Estimates from a network trained on simulations for possibly hypothetical materials

NSiV<sub>2</sub> (space group P6<sub>3</sub>/mmc, #194), neutral vacancy on the Si sublattice, under silicon-rich conditions; ML-r2SCAN; defect formation energy: 1.06 eV